Estimates, from a fitted model

ML-estimated characteristic Debye temperature [K]
LiTl9CrAg3Te8 | 120
Mn5GeB2 | 540
As1.84Au0.16Te3 | 170
Li0.88Nb3O1.88Ta2.12 | 360
YbAu2Sn2 | 160
SrAuAs | 230
AlN0.2As0.8 (P213, no. 198) | 400
MgZr3CN | 480